Learned estimates of DFT results for possibly hypothetical materials (not simulated directly):

an ML model of a dielectric-dependent hybrid with spin–orbit coupling run on PbSnO3/Y0.5Bi0.5Sc0.25Lu0.75O3 on AgTaO3(001) (remark: this method failed a lab check) finished: valence band step from Y0.5Bi0.5Sc0.25Lu0.75O3 to PbSnO3 = -0.6 eV
an ML model of a dielectric-dependent hybrid with spin–orbit coupling run on β-Al0.5In0.25Ga1.25O3–β-Ga1.25Al0.75O3 heterointerface, (010) orientation, at the in-plane lattice constant of β-Al0.5Ga1.5O3 (remark: this method failed a lab check) finished: valence band step from β-Al0.75Ga1.25O3 to β-Al0.5In0.25Ga1.25O3 = 0.1 eV